Properties predicted by machine learning for possibly hypothetical materials (not calculations).

crystal	functional	interface energy [J/m^2]
film of Zr₅Si₃ on AlN(101̄0)	ML-DFT-r2SCAN	2.06